MnSiS4 in C2/m
functional: ML-HSE
ε_∞: 9.8

fcc Rh, isolated Ag impurity
functional: ML-r²SCAN
heat of solution with respect to the pure elemental solute: 1.13 eV

GeS₂ in #142, interstitial oxygen, at the chemical potential limit most favorable to the defect
functional: ML-r²SCAN+rVV10 with HSE06 band edges
remark: further charges may be stable
defect formation energy with E_F halfway between the VBM and CBM: 1.40 eV

AgMnIn₄S₈ in #160
functional: ML-r²SCAN+rVV10
remark: without LO-TO splitting
ω_max(Γ): 353 cm-1